# Approximate values from a learned model (not simulated directly)

When RuNi15 (space group P4/mmm) is calculated with ML-r2SCAN meta-GGA, the spin polarisation P(E_F) is -70 %.

We ran ML-r2SCAN meta-GGA on BaCuPd2 (space group Cmcm) and found that its percentage of solar radiation absorbed by an opaque slab is 50.1 %.

We ran ML-r2SCAN+U and HSE06 on NiMn2CuO6 (space group P1) and found that its largest electromechanical coupling k_t² is 0.65 %.

We ran ML-r2SCAN meta-GGA on HfTaCu (space group P4/mmm) and found that its width of the hyperbolic region is 0.000 eV.

We ran ML-r2SCAN+rVV10 on Y2PdTe (space group R-3m) and found that its imaginary part of the interband dielectric function at 1.5 eV is 8.8.

We ran ML-r2SCAN meta-GGA on LiZn4AgB2S8 (space group P1) and found that its universal anisotropy is 0.34.

We ran ML-r2SCAN+U shifted to the HSE06 gap on Ca4Mg4O11 (space group Pm) and found that its ideal solar conversion efficiency of a 0.5 micron thick PV cell without phonon-assisted absorption is 0.1 %.

We ran ML-r2SCAN+rVV10 shifted to the HSE06 gap on C6H9ITa2O6P2 (space group P-1) and found that its photon energy hν at the 1 per micron onset of direct absorption is 3.74 eV.

When TlCrWO6 (space group P312) is calculated with ML-r2SCAN+U shifted to the HSE06 gap, the photon energy hν at the 1 per micron onset of direct absorption is 2.30 eV.

We ran ML-r2SCAN meta-GGA on YNbRh2Sb2 (space group Pmn21) and found that its predicted hydrostatic deformation potential of the lowest direct gap (dE/d ln V) is -0.39 eV.

We ran ML-r2SCAN with HSE06 band edges on Pd2Ga on top of AlGaN2 (10-10) (remark: this method failed a lab check) and found that its barrier height Φ_Bp is 2.00 eV.

We ran ML-r2SCAN with HSE06's shift on amorphous Hf0.53P0.42Al0.05O2.185 (remark: a learned potential made the glass; this method failed a lab check) and found that its refractive index at a wavelength of 633 nm is 1.778.

When Y3PdSn2 (space group Pnma) is calculated with ML-r2SCAN meta-GGA, the total DOS at the Fermi energy calculated with SOC is 0.454 per eV per atom.

When SrAsMg (space group Pnma) is calculated with ML-r2SCAN meta-GGA, the intensity reflection coefficient at 550 nm is 30.5 %.

We ran ML-r2SCAN+rVV10 on Sr9Bi3O2 (space group P-3m1) and found that its imaginary part of the interband dielectric function at 0.75 eV is 16.8.

We ran ML-r2SCAN meta-GGA on La3Ge2Cd2N4 (space group P-3m1) and found that its minimum principal-axis bare plasma energy ħω_p,min is 0.48 eV.

When Hg(NO3)2 (space group P21/c) is calculated with ML-r2SCAN+rVV10 shifted to the HSE06 gap, the predicted absorption onset energy minus bandgap is 0.430 eV.

When Ca6Sn2OSe (space group Fm-3m) is calculated with ML-HSE06 hybrid DFT, the predicted band gap including spin-orbit coupling is 0.31 eV.

We ran ML-r2SCAN+SOC on C12H8CuIN4 (space group P-1) and found that its conduction-band spin splitting is 0.0 meV.

We ran ML-r2SCAN meta-GGA on KCuBeTiSe3S (space group Ama2) and found that its band gap pressure coefficient is -16 meV/GPa.

When BaCaAg (space group P21/c) is calculated with ML-r2SCAN meta-GGA, the intensity reflection coefficient at 650 nm is 68.8 %.

We ran ML-r2SCAN meta-GGA on Co30Ag2Pd25Rh3 (space group R3) and found that its stiffness coefficient c11 is 289 GPa.

We ran ML-r2SCAN meta-GGA on sodium zinc phosphate (space group Pnma) and found that its strongest infrared line wavenumber is 1044 cm⁻¹.

When nickel orthotellurate (space group R3) is calculated with ML-r2SCAN+U, the m_e* in the ab plane is 0.37 mₑ.

We ran ML-r2SCAN meta-GGA on Y3Ni7Si2 (space group P4/mmm) and found that its cohesive energy per atom is 5.09 eV per atom.

When TaTiV3Pd (space group P-6m2) is calculated with ML-r2SCAN meta-GGA, the average volume per atom is 15.0 A^3/atom.

We ran ML-r2SCAN+rVV10 on ordered CaTe0.25S0.75 (space group Cm) and found that its phonon contribution to the Helmholtz free energy (T = 100 K) is 28.9 meV per atom.

We ran ML-r2SCAN meta-GGA on Ba2ScMg3Sn4 (space group I41md) and found that its L* (CIELAB colour) is 75.6.

We ran ML-r2SCAN+U on Zr3Cu9B4O21 (space group P-421c) and found that its maximum phonon frequency is 1163 cm⁻¹.

We ran ML-r2SCAN meta-GGA on Ir3B2 (space group Fdd2) and found that its spin polarisation P(E_F) is -5 %.

When CrRhC (space group R-3m) is calculated with ML-r2SCAN meta-GGA, the D(E_F) is 0.556 per eV per atom.

We ran ML-r2SCAN meta-GGA on Sc3Se2 (space group Pnma) and found that its Debye-averaged speed of sound is 3.69 km/s.